Estimated by a model fitted to DFT

monoclinic hafnium oxide (P2_1/c), Cu_i-N_i associate
functional: estimated hybrid DFT (HSE06)
complex binding energy (Cu_i^• + N_i^× → (Cu_i-N_i)^•, positive = bound): 0.82 eV

monoclinic zirconia (P2_1/c), B_Zr-Mn_i associate
functional: ML-estimated hybrid DFT (HSE06)
complex binding energy (B_Zr′ + Mn_i^••• → (B_Zr-Mn_i)^••, positive = bound): 2.55 eV

4H-silicon carbide, Cl_C-F_Si associate
functional: ML-hybrid DFT (HSE06)
remark: shallow levels aren't counted
trap level E_t − E_v (2+/3+): 0.36 eV

gallium phosphide (GaP), Zn_Ga-F_i associate
functional: estimated hybrid DFT (HSE06)
complex binding energy (Zn_Ga′ + F_i′ → (Zn_Ga-F_i)′′, positive = bound): -0.37 eV

diamond cubic Si (Fd-3m), vanadium (V, which isn't a vacancy) on Si's site next to interstitial H
functional: surrogate hybrid DFT (HSE06)
complex binding energy (vanadium_Si^× + H_i^• → (vanadium_Si-H_i)^•, positive = bound): 0.61 eV

anatase titanium dioxide (I4_1/amd), B_Ti-V_O associate
functional: estimated hybrid DFT (HSE06)
complex binding energy (B_Ti^× + V_O^•• → (B_Ti-V_O)^••, positive = bound): 0.75 eV

hexagonal germanium dioxide, Nb_Ge-V_Ge associate
functional: ML-estimated hybrid DFT (HSE06)
remark: shallow levels aren't counted
trap level E_t − E_v (−/0): 3.38 eV

alpha-quartz SiO2 (P3221), Al on Si's site next to a vacancy of Si
functional: surrogate hybrid DFT (HSE06)
complex binding energy (n-type limit, E_F = E_c, positive = bound): -2.17 eV

sapphire (alumina), Al_O-Se_O associate
functional: ML-hybrid DFT (HSE06)
remark: shallow levels aren't counted
trap level E_t − E_v (3+/5+): 2.35 eV

aluminum nitride (AlN), As_N-Cl_i associate
functional: estimated hybrid DFT (HSE06)
remark: shallow levels aren't counted
trap level E_t − E_v (+/2+): 0.93 eV

HfZrO4 (Pc), Be on Zr's site next to a vacancy of Hf, an ordered alloy
functional: ML-estimated hybrid DFT (HSE06)
complex binding energy (E_F = E_v + E_g/2, positive = bound): -0.61 eV

C-type scandium oxide, N_O-W_Sc associate
functional: estimated hybrid DFT (HSE06)
complex binding energy (N_O′ + W_Sc^• → (N_O-W_Sc)^×, positive = bound): 1.02 eV

beta-gallium oxide (C2/m), Ag_Ga-F_i associate
functional: estimated hybrid DFT (HSE06)
complex binding energy (Ag_Ga′′ + F_i′ → (Ag_Ga-F_i)′′′, positive = bound): -0.28 eV